| crystal | space group | system | method | remark | result |
|---|---|---|---|---|---|
| Tc3Ni | P63/mmc | (20-21) slab | ML-r2SCAN meta-GGA | - | work function Φ 4.83 eV |
| Sc0.7Zr0.3O1.2P0.3/GaN stack | - | - | ML-r2SCAN with hybrid band edges | a learned potential made the glass; this method failed a lab check | conduction-band offset ΔE_c (Sc0.7Zr0.3O1.2P0.3 relative to GaN) 1.24 eV |
| LuInBiBrO4 | I4mm | - | ML-HSE06+D3 | - | predicted bandgap 2.54 eV |
| CsTe6Cl3 | Pnma | - | ML-r2SCAN+rVV10 | - | effective mass of electrons 0.77 m0 |
| La8S10(S2)F2 | Cmcm | - | ML-r2SCAN meta-GGA | - | predicted bandgap 0.00 eV |
| Pm-3m AuZn(100) on P-3m1 PtTe2(0001) | - | - | ML-r2SCAN+rVV10 | this method failed a lab check | ideal work of separation 1.15 J m⁻² |
| Fm-3m TaN(100) on I41/amd BaCu2O2(100) | - | - | ML-r2SCAN+rVV10 with HSE06 band edges | this method failed a lab check | electron injection barrier 0.38 eV |
| NaCaY3GeS4 | Cm | (010) slab | ML-r2SCAN meta-GGA | - | VBM depth below vacuum 3.72 eV |
| ZrZnGa2 | P42/mmc | (111) surface | ML-RPBE | - | H adsorption energy (RPBE) -0.20 eV |
| HfW3Mn8 | P3m1 | - | ML-r2SCAN meta-GGA | - | unscreened plasma frequency 1.41 eV |
| Td-MoTe2/ML GaSe junction | - | - | ML-r2SCAN+rVV10 with HSE06 band edges | this method failed a lab check | electron injection barrier 1.35 eV |
| GaAs1−xPx (x = 0.4375)/InxGa1−xAs (x = 0.375) heterostructure (substrate: Si0.21875Ge0.78125(110)) | - | - | ML-HSE06 with spin–orbit coupling | this method failed a lab check | valence-band edge of GaAs0.5625P0.4375 above that of In0.375Ga0.625As -0.43 eV |
| LaNi3ZnC | P6/mmm | - | ML-HSE06 hybrid DFT | - | predicted bandgap 0.00 eV |
| Pr2AlCr2 | R3m | - | ML-r2SCAN meta-GGA | - | bulk elastic modulus 53 GPa |
| Pa2AgAs | Cmcm | neutral Ag-site vacancy (V_{Ag}), Ag-rich | ML-r2SCAN meta-GGA | - | formation enthalpy 1.22 eV |
| NiAlCr4S8 | F-43m | - | ML-HSE06 hybrid DFT | - | formation energy from the elements -1.07 eV atom⁻¹ |